Q: What does ML-r2SCAN shifted to the HSE06 gap give for Ra2CuWO6 (space group I4/mmm)?
A: The onset of direct absorption at 1 per μm is 3.6 eV.

Q: What does ML-r2SCAN+rVV10 shifted to the HSE06 gap give for Sr3Ca17ZnBi14 (space group P-1)?
A: The onset of direct absorption at 1 per μm is 1.2 eV.

Q: What does ML-r2SCAN+rVV10 shifted to the HSE06 gap give for Cs2AgPS4 (space group Fddd)?
A: The onset of direct absorption at 1 per μm is 3.8 eV.

Q: What does ML-r2SCAN+rVV10 shifted to the HSE06 gap give for Cs4K3Na2In2As5 (space group P-1)?
A: The onset of direct absorption at 1 per μm is 1.4 eV.

Q: What does ML-r2SCAN+rVV10 shifted to the HSE06 gap give for Ba(TaS3)(SH) (space group P2_1/c)?
A: The onset of direct absorption at 1 per μm is 3.0 eV.

Q: What does ML-r2SCAN+U shifted to the HSE06 gap give for CUBICON-type Na3VP3O9N?
A: The onset of direct absorption at 1 per μm is 3.8 eV.

Task: estimate the ML-r2SCAN+rVV10 shifted to the HSE06 gap result for K2OsCl5F (space group I4mm).
Answer: onset of direct absorption at 1 per μm 2.8 eV

Task: estimate the ML-r2SCAN+rVV10 shifted to the HSE06 gap result for RbMgPbCl6 (space group C2/m).
Answer: onset of direct absorption at 1 per μm 1.6 eV